Approximate values: calculated results with some random noise added.

Next is In in place of Ge or Si at the interface of Ge on Si(110) (1.59×10¹⁴ per cm²), where approximate r2SCAN puts the impurity energy at the interface relative to the Ge interior at about 0.09 eV.
Here the metastable double donor level (2+/+) below Ec for a vacancy of O next to a vacancy of Si in alpha-quartz SiO2 (P3221) (remark: a lower state of v_O–v_Si(+2) may be missing; v_O–v_Si(+2) may not be converged) is given by approximate HSE06 as 4.7 eV.
Note that the approximate r2SCAN segregation energy normalized by the number of defects for a (10-15) Ru GB with O solute in interstitial void 1 is -2.5 eV.
For Mn in place of Al or Ga at the interface of Al0.25Ga0.75As on GaAs(001) (1.56×10¹⁴ per cm²), the approximate r2SCAN segregation energy E_seg from the Al0.25Ga0.75As interior is -0.06 eV.
[approximate r²SCAN+rVV10 with HSE06 band edges] The valence band lineup (film measured from the substrate) for the orthorhombic Ba2ZnAs2(010)/tetragonal Ba2ZnN2(001) heterojunction is about -0.2 eV.
With approximate HSE06 with spin–orbit coupling, the change in n-type Schottky barrier height for the carbon dopant replacing germanium at site 2 of atomic plane 2 (coordinated by 2 Ge and 2 Si) at the interface between Si0.5Ge0.5 and amorphous Ti0.62(Si,Ge)0.38, sample 1 is -0.14 eV.
The approximate HSE06 value of the dopant energy on the Ga sublattice deep inside GaAs, relative to the primary interface site for Mn substituting for Al or Ga at the Al0.5Ga0.5As/GaAs(001) interface (1.56 x 10^14 cm^-2) is about 0.0 eV.
If you need the acceptor level (0/−) above Ev for Mg on Hf's site next to a vacancy of O in HfO2 (Pca21), approximate HSE06 gives 3.90 eV.
Going by approximate HSE06, the pairing energy for Fermi energy at mid-gap (positive = bound) for the (Ti_{Al}–Sc_{Al}) defect complex in wurtzite aluminum nitride (P63mc, hexagonal) should be 0.12 eV.
Approximate r2SCAN | Rh-vacancy-assisted migration of Rh-site Ta in fcc rhodium metal | vacancy formation energy E_f | about 2.0 eV
